Surrogate-model predictions (not calculations):

Si9H9BN6O3 [P63/m] by ML-r2SCAN+rVV10 -> m_h 2.85 m_0
SnZn₂SrS₄ [I222, no. 23] by ML-DFT-r2SCAN -> m_h 0.63 m_0
ZnScPO [R3̄m, no. 166] by ML-DFT-r2SCAN -> m_h 0.46 m_0
Zn₂MgO₃ [Cc, no. 9] by ML-DFT-r2SCAN -> m_h 2.21 m_0
ThAsO₄ [Cm, no. 8] by ML-r2SCAN+U -> m_h 2.72 m_0
C₁₂H₉CdF₃O₄ [P1̄, no. 2] by ML-r2SCAN+rVV10 -> m_h 9.7 m_0
Bi₂BaO₄ [C2/m, no. 12] by ML-r2SCAN+U -> m_h 2.60 m_0
MnCu₂SiSe₂S₂ [C2, no. 5] by ML-HSE06 with spin-orbit coupling where it matters, averaged at 300 K, over all directions -> ⟨m_h*⟩ (HSE06) 1.36 m_0
CsIF₂ [P6₃/mmc, no. 194] by ML-DFT-r2SCAN -> m_h 4.7 m_0
C₃₀H₃₀Dy₂As₂O₁₆ [P2₁, no. 4] by ML-r2SCAN+rVV10 -> m_h 11.4 m_0
Al₃Na₃Te₂O₁₂ [Ia3̄d, no. 230] by ML-DFT-r2SCAN -> m_h 7.1 m_0
CaYPS [Pmmn] by ML-DFT-r2SCAN -> m_h 0.46 m_0
Tl2RuCl2Br4 [C2/m] by ML-r2SCAN+rVV10 -> m_h 3.3 m_0
Tl2SeO3 [P-3] by ML-r2SCAN+rVV10 -> m_h 1.59 m_0
GaAgHg₂As₃Ir₃S₇ [P1̄, no. 2] by ML-DFT-r2SCAN -> m_h 0.83 m_0
Ag₂Mg₃As₃O₁₂ [C2/c, no. 15] by ML-DFT-r2SCAN -> m_h 9.2 m_0